# Values estimated by a neural network for real and hypothetical materials (not calculations)

1. Ga$_2$S$_3$ (010)/Sb$_2$Te$_3$ (0001) stack: ML-r2SCAN+rVV10 with HSE06 band edges valence offset (film less substrate) -0.93 eV
2. Cu$_2$YAlS$_4$ [P2/m, No. 10]: ML-r2SCAN+rVV10 electron effective mass 0.49 electron masses
3. Al0.1875Ga0.8125N/In0.125Al0.4375Ga0.4375N on ZnO(0001): ML-HSE06+SOC (remark: this method failed a lab check) hole barrier from the first layer into the second 0.07 eV
4. amorphous Si88Mg12 oxide: ML-r2SCAN+rVV10 (remark: a learned potential made the glass) Young's modulus 71 GPa
5. MoSO [P4$_2$/mmc, No. 131]: ML-r2SCAN+rVV10 mean linear thermal expansion at 300 K 5.8 ppm/K
6. AgSnIrS3 [Cmcm], (011) surface: ML-r²SCAN work function 5.22 eV
7. Fe$_7$Te$_4$ [P2$_1$2$_1$2, No. 18], (010) surface: ML-BEEF-vdW, on RPBE's structures adsorption energy of C by BEEF-vdW 3.27 eV
8. LiBiPt2O4 [P4/nmm]: ML-r2SCAN+U and HSE06 electronic permittivity 7.60
9. Zn0.0625Mg0.9375Se/In0.625Ga0.375As on InP(110): ML-HSE06+SOC (remark: this method failed a lab check) hole barrier from the first layer into the second -1.84 eV
10. LaGa2H2 [P-3m1], neutral H vacancy, H-rich: ML-r²SCAN formation energy 0.61 eV
11. Ti$_2$Sn$_2$N [R-3m, No. 166], (0001) surface: ML-r²SCAN surface energy 0.48 J/m²
12. Sr$_2$GaSiP [P2$_1$/m, No. 11], N-on-Si substitution (N$_{Si}$): ML-r2SCAN+rVV10 with HSE06 band edges (remark: further charges may be stable) transition level above valence band (+1/0) 0.31 eV
13. bismuth oxysulfide [P6$_3$/mmc, No. 194], (10-10) surface: ML-r2SCAN+rVV10 ionization energy 5.38 eV
14. Pb5Se2Br6 [C2/m]: ML-HSE estimated band gap 2.37 eV
15. a-LaDyO$_3$/Si heterojunction: ML-r2SCAN with hybrid band edges (remark: a learned potential made the glass; this method failed a lab check; 4f levels left out) electron barrier 1.67 eV
16. Hf2Sc15Si2Ge3Te14 [R-3m]: ML-r2SCAN+rVV10 estimated band gap 0.00 eV
17. Tl$_3$Ga$_{27}$Si$_2$As$_{30}$ [Pmm2, No. 25], antisite Tl on the Ga sublattice (Tl$_{Ga}$), Δμ at the growth limit of lowest defect ΔH$_f$: ML-r2SCAN+rVV10 with HSE06 band edges (remark: further charges may be stable) formation energy with Fermi level in mid gap 0.69 eV
18. TiRh3 on CdSe(000-1): ML-r²SCAN interface energy 0.54 J/m²
19. Na$_3$V$_3$O$_8$ [C2/c, No. 15]: ML-r²SCAN electronic permittivity by r2SCAN 3.83
20. amorphous Si58In42 oxynitride with 25% N: ML-r²SCAN (remark: a learned potential made the glass) static dielectric constant 10.3
21. magnesium germanide [I4/mmm, No. 139], (110) surface: ML-r²SCAN work function 3.55 eV
22. CsTi$_6$Mo$_3$C$_6$O$_6$ [P-62m, No. 189], Cs_C + C_Cs antisite pair, charge: 0: ML-r²SCAN energy to exchange two nearby atoms 7.49 eV
23. Cs$_2$CrP$_3$O$_{10}$ [P2$_1$/c, No. 14]: ML-r2SCAN+U (remark: without LO-TO splitting) highest zone-center phonon 1272 cm⁻¹
24. Ni2Au3Zn3 [P-62m], (20-21) surface: ML-r2SCAN+rVV10 surface energy 1.50 J/m²
25. CdGd$_2$Ta$_2$O$_9$ [R3m, No. 160]: ML-HSE electronic permittivity 4.49
26. amorphous Zr55Si45 oxynitride with 50% N: ML-r2SCAN+rVV10 (remark: a learned potential made the glass) formation energy -2.32 eV/atom
27. V3Ge on 6H-SiC(000-1): ML-r2SCAN with HSE06 band edges (remark: this method failed a lab check) electron barrier 1.12 eV
28. rubidium selenide [Fm-3m, No. 225], (111) surface, from the bulk band edges: ML-r2SCAN+rVV10 ionization energy 3.17 eV
29. AlSiO2N [Cc]: ML-r²SCAN electronic permittivity by r2SCAN 2.93
30. Zr$_{75}$Ti$_{17}$Ni$_8$ amorphous alloy: ML-r²SCAN (remark: a learned potential made the glass) density 6.37 g/cm³
31. amorphous Al42Mg40As18 oxide: ML-r²SCAN (remark: a learned potential made the glass) estimated gap with tail states 3.62 eV
32. Ti$_2$AlBe [P4/mmm, No. 123], (102) surface: ML-r²SCAN work function 4.31 eV